Crystal  Method  Remark  ΔVth [V]
a-SiO2/(Li,Ca)Ox/a-HfO2 (interlayer with Li:Ca = 50:50 and 3.6×10¹⁴ cations cm⁻²)  ML-DFT-r2SCAN  a learned potential made the glass; this method failed a lab check; the HfO2 is largely crystalline  -0.866